Estimated by a model fitted to DFT

compound  functional  remark  work of separation [J/m²]
R-3m TlBiS2(0001)/Fm-3m ZrO2(111) interface  surrogate r2SCAN+rVV10  -  0.27
Pm-3m NbRh3(100) on Fm-3m NdSe(100)  surrogate r2SCAN+rVV10  -  2.78
Fm-3m KH(110)/P21/c Ca3WO6(001) interface  surrogate r2SCAN+rVV10  -  0.79
P63/mcm Ti5Si3(10-10) on Fm-3m Cs2SnCl6(110)  surrogate r2SCAN+rVV10  this method failed a lab check: work of separation  1.84
Pm-3n Nb3Au(111)/R-3m Bi3Se4(0001) interface  surrogate r2SCAN+rVV10  -  3
P63/mmc Ti(10-10)/Fddd TiGe2(111) interface  surrogate r2SCAN+rVV10  -  3.65
Pm-3m NiAl(110) on I4/mmm Pt2Si(100)  surrogate r2SCAN+rVV10  -  3.65
P63/mmc Zr(0001)/R-3 YI3(0001) interface  surrogate r2SCAN+rVV10  this method failed a lab check: work of separation  0.61
P4/mmm NbIr(100)/R-3m NaErS2(0001) interface  surrogate r2SCAN+rVV10  this method failed a lab check: work of separation  1.4
Pnma BaCO3(100)/Pnma MgB4(001) interface  surrogate r2SCAN+rVV10  -  0.97
P6322 Ni3N(10-11)/I4122 CdAs2(110) interface  surrogate r2SCAN+rVV10  this method failed a lab check: work of separation  2.75
Cmcm HfGe2(021)/Fd-3m Ge(110) interface  surrogate r2SCAN+rVV10  this method failed a lab check: work of separation  1.46